We used a machine-learned model to estimate what the named method would give for every value below; these are not calculations or measurements. Some random noise has been added.

If you need the relaxed interfacial work of separation for the Au(001)/VB(111) junction incorporating H at an areal density of 5.7 nm^-2 (remark: this method has passed no lab check, and failed one on pairs that react), surrogate r2SCAN+rVV10 gives 2.2 J/m2.
Turning to W(110) bonded to α-cristobalite-type SiO2(101) with a sheet density of 9.8e14 S atoms per cm² in between (remark: not checked against measurements), the surrogate r2SCAN relaxed separation work (lower of the values for leaving the impurity on the film or on the substrate) amounts to 0.0 J/m2.
In the case of the K(110)/LaAlO3(11-20) interface with O at an areal density of 8.2 nm^-2 (remark: this method failed a lab check: a work of adhesion's change between two substrates), the relaxed separation work from surrogate r2SCAN+rVV10 is about 0.85 J/m2.
The work of separation (relaxed separated slabs minus the joined interface, per unit area, with the impurity on its preferred side) that surrogate r2SCAN assigns to TiN(001)/YF3(010) with an amount of H equivalent to 0.62 ML between film and substrate (remark: not checked against measurements) is 0.1 J/m2.
[surrogate r2SCAN] The relaxed separation energy per unit area for Nb(110)/HfSiO4(101) with 0.86 ML of Mg between film and substrate (remark: not checked against measurements) is about 1.19 J/m2.
